Estimated by a model fitted to DFT

formula; method; remark; result
P6/mmm YCu5(0001) on I4/mmm NbPd3(112); ML-estimated r2SCAN+rVV10; -; work of separation (WoS) 3.95 J m-2
tetragonal NbIr(110) with a cubic TaN(100) overlayer; ML-estimated r2SCAN+rVV10; -; work of separation (WoS) 3.64 J m-2
rhombohedral NaYS2(0001) with a monoclinic Ta2Se3(10-1) overlayer; ML-estimated r2SCAN+rVV10; this method failed a lab check: work of separation; work of separation (WoS) 0.3 J m-2
cubic Mo3Ge(100) with a hexagonal TaS2(0001) overlayer; ML-estimated r2SCAN+rVV10; -; work of separation (WoS) 2.19 J m-2
cubic La(100) with a hexagonal AuSn(10-10) overlayer; ML-estimated r2SCAN+rVV10; -; work of separation (WoS) 2.71 J m-2
P63/mmc Ru(10-11) on I4/mcm Nb5Si3(101); ML-estimated r2SCAN+rVV10; -; work of separation (WoS) 5.39 J m-2
Pa-3 CuS2(110) on Pm-3n W(110); ML-estimated r2SCAN+rVV10; -; work of separation (WoS) 4.42 J m-2
orthorhombic LaCrO3(100) with a cubic LaPt2(110) overlayer; ML-estimated r2SCAN+rVV10; this method failed a lab check: work of separation; work of separation (WoS) 2.52 J m-2
cubic SrHg(110) with a cubic PrMg(110) overlayer; ML-estimated r2SCAN+rVV10; -; work of separation (WoS) 1.57 J m-2
orthorhombic BaI2(001) with a trigonal Sc2C(0001) overlayer; ML-estimated r2SCAN+rVV10; this method failed a lab check: work of separation; work of separation (WoS) 0.8 J m-2
CoAl(110) on HfC(001) (rock salt structure); ML-estimated r2SCAN+rVV10; this method has passed no lab check, and failed one on pairs that react; interfacial cleavage energy 2.67 J m-2
orthorhombic AlInN2(110) [wurtzite (10-10)] with an orthorhombic VB(111) overlayer; ML-estimated r2SCAN+rVV10; this method failed a lab check: work of separation; work of separation (WoS) 2.64 J m-2
orthorhombic CaPtO3(110) with an orthorhombic PtGe2(110) overlayer; ML-estimated r2SCAN+rVV10; this method failed a lab check: work of separation; work of separation (WoS) 2.45 J m-2
cubic MgS(100) with an orthorhombic ZnSiN2(100) overlayer; ML-estimated r2SCAN+rVV10; -; work of separation (WoS) 1.05 J m-2
P63/mmc Ho(10-11) on I41/amd TbVO4(100); ML-estimated r2SCAN+rVV10; this method failed a lab check: work of separation; work of separation (WoS) 2.63 J m-2
K(110) on Ga2O3(11−20) (corundum type); ML-estimated r2SCAN+rVV10; this method failed a lab check: a work of adhesion's change between two substrates; interfacial cleavage energy 1.1 J m-2
tetragonal CaGeN2(001) with a cubic VRh3(100) overlayer; ML-estimated r2SCAN+rVV10; this method failed a lab check: work of separation; work of separation (WoS) 3.34 J m-2
cubic MgAu(111) with a tetragonal NbAs(101) overlayer; ML-estimated r2SCAN+rVV10; -; work of separation (WoS) 1.99 J m-2
cubic ScRh3(111) with a cubic MgCu2(110) overlayer; ML-estimated r2SCAN+rVV10; -; work of separation (WoS) 3.3 J m-2
orthorhombic Bi2TeO5(100) with a cubic GaAs(100) overlayer; ML-estimated r2SCAN+rVV10; -; work of separation (WoS) 0.68 J m-2
tetragonal TaMoN(001) with a hexagonal TaB2(10-12) overlayer; ML-estimated r2SCAN+rVV10; -; work of separation (WoS) 3.14 J m-2
cubic Ta(100) with a tetragonal HfH2(101) overlayer; ML-estimated r2SCAN+rVV10; -; work of separation (WoS) 2.98 J m-2
CuZn(110) on tugarinovite-type MoO2(100); ML-estimated r2SCAN+rVV10; this method has passed no lab check, and failed one on pairs that react; interfacial cleavage energy 1.39 J m-2
cubic Mo(111) with a cubic VN(100) overlayer; ML-estimated r2SCAN+rVV10; -; work of separation (WoS) 3.01 J m-2
cubic InSb(110) with a cubic CsPbF3(110) overlayer; ML-estimated r2SCAN+rVV10; -; work of separation (WoS) 0.64 J m-2
cubic Na2S(111) with a cubic NbIr3(100) overlayer; ML-estimated r2SCAN+rVV10; this method failed a lab check: work of separation; work of separation (WoS) 0.83 J m-2
cubic PtP2(110) with a hexagonal Hf5Ge3(10-10) overlayer; ML-estimated r2SCAN+rVV10; this method failed a lab check: work of separation; work of separation (WoS) 3.71 J m-2
P-4m2 InGaSb2(112) [zincblende (110)] on Pa-3 MgSe2(110); ML-estimated r2SCAN+rVV10; -; work of separation (WoS) 0.84 J m-2
orthorhombic NiSi(001) with a monoclinic TaS3(10-2) overlayer; ML-estimated r2SCAN+rVV10; -; work of separation (WoS) 1.35 J m-2
P63/mcm Nb5N6(10-12) on Pmmn Cu3Sn(100); ML-estimated r2SCAN+rVV10; -; work of separation (WoS) 1.81 J m-2
cubic CdSe(110) with an orthorhombic LaGaO3(001) overlayer; ML-estimated r2SCAN+rVV10; -; work of separation (WoS) 0.7 J m-2
tetragonal MnPt(110) with an orthorhombic Cu3Sn(100) overlayer; ML-estimated r2SCAN+rVV10; -; work of separation (WoS) 2.92 J m-2